Machine-learning estimates, not calculations

Calculations on the Cu_Si–V_Si complex in the -1 charge state in SiC (4H) with ML-estimated r2SCAN yield a migration barrier of 4.11 eV.